Q: What does ML-r²SCAN+rVV10 with HSE06 band edges give for selenium on the zinc site in Zn4TeSe3 [R3m, #160] (in the growth limit that most favours this defect) (remark: further charges may be stable)?
A: The formation energy with Fermi level in mid gap is 2.65 eV.

Task: estimate the ML-r²SCAN+rVV10 with HSE06 band edges result for a substitutional sulfur impurity at the chlorine site in actinium trichloride (AcCl3) [P6_3/m, #176] (in the growth limit that most favours this defect) (remark: further charges may be stable).
Answer: formation energy with Fermi level in mid gap 0.78 eV

Q: What does an ML model of the study of a defect (r²SCAN, against HSE06's band edges, with one trapped carrier's self-interaction removed) give for a substitutional magnesium impurity at the lithium site in Li8HfZrRu2O12 [P6_4, #172] (remark: further charges may be stable)?
A: The defect's formation energy in mid-gap, under the growth that favours it is 0.35 eV.

Task: estimate the ML-r²SCAN+rVV10 with HSE06 band edges result for a substitutional magnesium impurity at the lithium site in LiSr2CuP2 [P-6m2, #187] (in the growth limit that most favours this defect) (remark: further charges may be stable).
Answer: formation energy with Fermi level in mid gap 0.65 eV

Task: estimate the ML-r²SCAN with HSE06 band edges result for interstitial H in CaCuP [P63/mmc] (in the growth that favours it most) (remark: further charges may be stable).
Answer: formation energy with Fermi level in mid gap 0.64 eV

Q: What does an ML model of the study of a defect (r²SCAN, against HSE06's band edges) give for B on Si's site in Ag2CdSiTeO3 [Cm] (remark: further charges may be stable)?
A: The defect's formation energy in mid-gap, under the growth that favours it is 1.41 eV.

Q: What does an ML model of the study of a defect (r²SCAN+rVV10, against HSE06's band edges, with one trapped carrier's self-interaction removed) give for a copper vacancy defect in Cu5In4Ga2O8(PO4)4 [C2/m, #12] (remark: further charges may be stable)?
A: The defect's formation energy in mid-gap, under the growth that favours it is 1.88 eV.

Q: What does ML-r²SCAN+rVV10 with HSE06 band edges give for selenium on the sulfur site in AgInSeS [Cc, #9] (in the growth limit that most favours this defect) (remark: further charges may be stable)?
A: The formation energy with Fermi level in mid gap is -0.03 eV.

Task: estimate the ML-r²SCAN with HSE06 band edges result for calcium on the strontium site in SrCaO2 [Pnma, #62] (in the growth limit that most favours this defect) (remark: further charges may be stable).
Answer: formation energy with Fermi level in mid gap 0.28 eV

Q: What does ML-r²SCAN with HSE06 band edges give for lutetium on the terbium site in TbLuAg2S4 [Cmm2, #35] (in the growth limit that most favours this defect) (remark: further charges may be stable)?
A: The formation energy with Fermi level in mid gap is 0.01 eV.

Q: What does ML-r²SCAN+rVV10 with HSE06 band edges give for a substitutional manganese impurity at the vanadium site in BaV6O16 [P-1, #2] (in the growth limit that most favours this defect) (remark: further charges may be stable)?
A: The formation energy with Fermi level in mid gap is 1.49 eV.

Task: estimate the ML-r²SCAN with HSE06 band edges result for interstitial arsenic in GaScAs2 [I-42d, #122] (in the growth limit that most favours this defect) (remark: further charges may be stable).
Answer: formation energy with Fermi level in mid gap 1.50 eV

Task: estimate the ML-r²SCAN with HSE06 band edges result for a substitutional carbon impurity at the oxygen site in zinc orthotitanate (Zn2TiO4) [Imma, #74] (in the growth limit that most favours this defect) (remark: further charges may be stable).
Answer: formation energy with Fermi level in mid gap 3.33 eV

Q: What does ML-r²SCAN+rVV10 with HSE06 band edges give for S on Ge's site in Ca2GeS4 [P21] (in the growth that favours it most) (remark: further charges may be stable)?
A: The formation energy with Fermi level in mid gap is 2.13 eV.

Q: What does ML-r²SCAN with HSE06 band edges give for a substitutional copper impurity at the gallium site in Ga3YO6 [P-1, #2] (in the growth limit that most favours this defect) (remark: further charges may be stable)?
A: The formation energy with Fermi level in mid gap is 1.03 eV.

Q: What does an ML model of the study of a defect (r²SCAN, against HSE06's band edges) give for a substitutional phosphorus impurity at the silicon site in HgMgSi2As4 [I-4, #82] (remark: further charges may be stable)?
A: The defect's formation energy in mid-gap, under the growth that favours it is 0.94 eV.

Q: What does ML-r²SCAN with HSE06 band edges give for S on Se's site in HoBiSe3 [R3m] (in the growth that favours it most) (remark: further charges may be stable)?
A: The formation energy with Fermi level in mid gap is 0.11 eV.

Q: What does ML-r²SCAN+rVV10 with HSE06 band edges give for Ti on Tl's site in TlAg3TiTe4 [P-43m] (in the growth that favours it most) (remark: further charges may be stable)?
A: The formation energy with Fermi level in mid gap is 1.90 eV.

Task: estimate the ML-r²SCAN with HSE06 band edges result for a substitutional lithium impurity at the calcium site in K2Ca2Si2O7 [P6_3/mmc, #194] (in the growth limit that most favours this defect) (remark: further charges may be stable).
Answer: formation energy with Fermi level in mid gap -0.04 eV

Task: estimate the ML-r²SCAN with HSE06 band edges result for F on O's site in AgCu3O2 [R-3m] (in the growth that favours it most) (remark: further charges may be stable).
Answer: formation energy with Fermi level in mid gap 1.52 eV

Q: What does an ML model of the study of a defect (r²SCAN+rVV10, against HSE06's band edges) give for the hydrogen interstitial in CaAg2SiSe4 [I222, #23] (remark: further charges may be stable)?
A: The defect's formation energy in mid-gap, under the growth that favours it is 0.74 eV.

Q: What does ML-r²SCAN+rVV10 with HSE06 band edges give for a substitutional magnesium impurity at the gallium site in InGa2Sb3 [Cc, #9] (in the growth limit that most favours this defect) (remark: further charges may be stable)?
A: The formation energy with Fermi level in mid gap is 0.31 eV.

Task: estimate the ML model of the study of a defect (r²SCAN, against HSE06's band edges) result for the hydrogen interstitial in BaMgO2 [P3_121, #152] (remark: further charges may be stable).
Answer: defect's formation energy in mid-gap, under the growth that favours it 0.81 eV

Task: estimate the ML-r²SCAN with HSE06 band edges result for a substitutional chlorine impurity at the oxygen site in Sn7GeO16 [Immm, #71] (in the growth limit that most favours this defect) (remark: further charges may be stable).
Answer: formation energy with Fermi level in mid gap 1.11 eV